# Values estimated by a neural network for real and hypothetical materials (not simulated directly)

Calculations on BaPtBi (P-6m2) with ML-DFT (PBEsol) yield a G of 19.1 GPa.
Calculations on Co₄Ni₃ (P6₃/m) with ML-DFT (r2SCAN) yield a G of 100 GPa.
Calculations on La₂Co₁₅CuGe₄C (P4/mmm) with ML-DFT (r2SCAN) yield a G of 64 GPa.
Calculations on AgScTe2 (P2/m) with ML-r2SCAN+rVV10 yield a G of 19.6 GPa.